Estimates for ideal, clean interfaces

{"compound": "hexagonal NbSe2(0001) on a hexagonal YCu5(10-10) substrate", "method": "ML-estimated r²SCAN+rVV10", "work of separation [J/m²]": 2.2}